## SrMg2As2 (P-3m1, no. 164), (0001) surface
ML-RPBE results
O adsorption energy (RPBE): 0.9 eV

## ScNi2Al2 (P4/nmm, no. 129), (001) surface
ML-RPBE results
H adsorption energy (RPBE): -0.5 eV

## Tl2Cu2SnTe4 (Ibam, no. 72), (411) surface
an ML model of the study of adsorption in HSE06+D4 (starting from r2SCAN's structures) results
E_ads(H) from HSE06+D4: 0.2 eV

## TaMnAl9Cr9F20 (P-6m2, no. 187), (11-20) surface
ML-RPBE results
N adsorption energy (RPBE): -0.7 eV